Wherever a method is named below, the value is a machine-learned estimate of what it would give, not a calculation or measurement. Some random noise has been added.

Here the neutral complex binding energy for ZnO (P63mc) containing Se at a site normally held by O and Pd occupying one Zn site as nearest neighbours is given by estimated HSE06 as 0.9 eV.
The table lists the estimated HSE06 neutral binding energy (referenced to the two isolated neutral defects, positive if pairing is favoured) for the 1NN complex of a single Ge atom replacing Mo with H substituting for S in monolayer MoS2 as 1.6 eV.
For reference, the estimated HSE06 neutral-state binding energy for a vacancy left by a missing O atom in La2O3 (P-3m1) after capturing one F atom in an interstitial position is 5.99 eV.
What does estimated HSE06 give for the defect-pair binding energy of the Fe interstitial as a nearest neighbour of the C_N substitutional defect in wurtzite GaN (remark: all defects neutral)? about 3.2 eV.
Modelling the nearest-neighbour pair of substitutional As on the N site and C on the N sublattice in BN (P63/mmc) with estimated HSE06, one finds that the binding energy (separated minus paired, all defects neutral) is 0.8 eV.
Estimated pair binding energy for substitutional Zn on the Si site and Sc on the Si sublattice in adjacent positions in the α-quartz SiO2 lattice (remark: all defects neutral) (estimated HSE06): 0.5 eV.
For the binding energy (cost of moving the two defects far apart, all species neutral) for a single vanadium interstitial as a nearest neighbour of C occupying one F site in CaF2, the estimated HSE06 value is 6.48 eV.
Estimated binding energy (neutral pair relative to its separate neutral parts, positive if bound) for Ag on the Al sublattice with W at an interstitial site as its nearest neighbour in α-Al2O3 (estimated HSE06): 7.03 eV.
What does estimated HSE06 give for the neutral-state binding energy of Na at an interstitial site next to an interstitial Na atom in CeO2 (Fm-3m)? about 1.4 eV.
With the estimated HSE06 functional, the pairwise binding energy for Mn occupying one Sc site and F at an interstitial site in adjacent positions in the bixbyite Sc2O3 lattice (remark: all defects neutral) works out to 1.0 eV.
For a defect pair in monoclinic HfO2 with Br substituting for O next to a single Ru interstitial, the estimated HSE06 pair stabilization energy (energy saved by combining two neutral defects into a neutral complex) is about -0.3 eV.
Next is the Fe-on-Sn substitution in the first coordination shell of the H-on-O substitution in rutile SnO2 (remark: all defects neutral), where estimated HSE06 puts the pairwise binding energy at 0.8 eV.
Estimated HSE06 | the first-neighbour pair formed by one Sc atom in an interstitial position and the Mn_i defect in CdTe (F-43m) (remark: all defects neutral) | pair binding energy | 1.8 eV
Density functional theory with estimated HSE06 puts the neutral-pair binding energy (positive when the pair is more stable than its separate neutral parts) for the first-neighbour pair formed by an interstitial Li atom and the F-on-O substitution in α-Al2O3 at -0.23 eV.
In estimated HSE06, the pairwise binding energy associated with the B_i defect paired with an extra Co atom between lattice sites at nearest-neighbour distance in bulk 2H-WSe2 (remark: all defects neutral) is 1.0 eV.
